Estimates, from a fitted model

For each compound: ML-estimated Young's modulus [GPa]; ML-estimated Debye temperature [K]; ML-estimated atomic volume Ω [Å³]; ML-estimated polycrystalline shear modulus [GPa]
SrKH6N3 is 37.2, 334, 12.1, 15
Mg2.97Y0.03Sb2 is 40.3, 226, 26, 16
CoTiTaZrHfC5 is 391, 584, 11.1, 160
Cu3Ti4BaO12 is 235, 552, 10.6, 100
Hg0.1Mg0.9Se is 71, 282, 22, 28
Ta0.7Cr0.3N0.97 is 453, 522, 10.2, 180
CuNbGe is 209, 393, 14.8, 78
Ti0.89Ta0.11B2 is 573, 1066, 8.7, 260
ZrTiWC3 is 470, 674, 11.1, 200
YH6Pt is 90, 341, 8.9, 36
Mn6CeGe6 is 205, 452, 15.1, 80
InVLu is 116, 256, 21, 46
NiWCrTiZrC5 (space group Fm-3m) is 363, 593, 10.3, 150
Co3YBa2O7 is 149, 363, 13.5, 58
Rh2.04Mn1.36Sb0.64 is 163, 298, 14.9, 61
Ta1.1Mo2.9 is 306, 399, 16.1, 110
SrSe2 is 59, 232, 28, 23
Ni1.947Al2.9285Fe0.022Ga0.1025 is 227, 569, 13.7, 90
strontium lutetium oxide (SrLu2O4) is 177, 388, 14.0, 73
Sn0.7In0.3S is 48.2, 225, 24, 20
Zr0.53Y0.47O1.926 is 232, 585, 12.9, 90
Ni0.95Cr0.05 is 223, 468, 11.0, 80
Yb3Si2 is 85, 230, 24, 34
Sn5TiBa3O13 is 109, 352, 15.6, 42